cubic BAs(110) grown on tetragonal AgInS₂(110), fit 2; ML-r²SCAN+rVV10 with HSE06 band edges; valence offset (film less substrate) 0.94 eV
tetragonal Ir₆BeCu₄Al (P4mm); ML-r2SCAN; bulk modulus 255 GPa
P63/mmc MnAs(10-10) on F-43m AlP(110); ML-r²SCAN+rVV10 (remark: this method failed a lab check); work of separation 1.21 J/m²
CaZr(VO4)2 (I-4m2); ML-r2SCAN; bulk modulus 153 GPa
monoclinic NbCaNi₂Si (C2), point defect V_Ca×, Ca-rich growth conditions; ML-r2SCAN; formation energy 2.76 eV
cubic Y₂Mg₃Al₅ (Pm3̄m); ML-r2SCAN; plasma frequency 4.35 eV
1L-GaS contacted by Al(110); ML-r²SCAN+rVV10 with HSE06 band edges (remark: this method failed a lab check); electron barrier 0.48 eV
monoclinic CuZn₄O₅ (C2/m), (1 0 0) facet; ML-r²SCAN+U; ionization potential 5.29 eV
Sr2Zn6Ge5As2N10 (Pna21); ML-r2SCAN; hole mass 1.29 m_e
P-4m2 Si3Ge(110) [diamond structure (100)] on P41212 SiO2(100); ML-r²SCAN+rVV10 with HSE06 band edges; valence offset (film less substrate) 3.91 eV
Rb4MnS4 (P42/nmc); ML-HSE06; estimated band gap 0.84 eV
amorphous Sb₃P₉Te₈₈; ML-r2SCAN (remark: a learned potential made the glass); static dielectric constant 39.0
amorphous Si₀.₇Ti₀.₁₇Ba₀.₁₃O₁.₀₅₅N₀.₅₄₃; ML-r²SCAN+rVV10 (remark: a learned potential made the glass); density 3.30 g/cm³
tetragonal Ti₄Zn₅ (I4/mmm); ML-r2SCAN; shear modulus 52 GPa
hexagonal HfTa₃Ga₂ (P6̄m2); ML-r2SCAN; plasma frequency 3.60 eV
Hf4Ti12V10O41 (P1); ML-r2SCAN; shear modulus 74 GPa